Calculated results with some random noise added

With approximate HSE06 hybrid DFT, we obtain for Fᵢ-Fᵢ in 4H-carborundum [No. 186] (remark: the host may rearrange around F_i–F_i(+2)) a complex binding energy (positive means attraction) for (Fᵢ-Fᵢ) (q = +2) formed from Fᵢ (q = +1) + Fᵢ (q = +1) of 1.24 eV. Calculations on Hᵢ-Ga(Al) in AlN (aluminium nitride) with approximate HSE06 hybrid DFT yield a complex binding energy (positive means attraction) for (Ga(Al)-Hᵢ) (q = -1) formed from Ga(Al) (q = 0) + Hᵢ (q = -1) of 0.18 eV. With approximate HSE06 hybrid DFT, we obtain for Hf(Si)-Hf(Si) in beta-trisilicon tetranitride [No. 176] a complex binding energy (positive means attraction) for (Hf(Si)-Hf(Si)) (q = -1) formed from Hf(Si) (q = -1) + Hf(Si) (q = 0) of 0.35 eV. Calculations on Y(Ti)-Mg(Ti) in anatase (titanium(IV) oxide) with approximate HSE06 hybrid DFT (remark: the host may rearrange around Mg_Ti–Y_Ti(0)) yield a complex binding energy (positive means attraction) for (Mg(Ti)-Y(Ti)) (q = 0) formed from Mg(Ti) (q = 0) + Y(Ti) (q = 0) of 0.89 eV.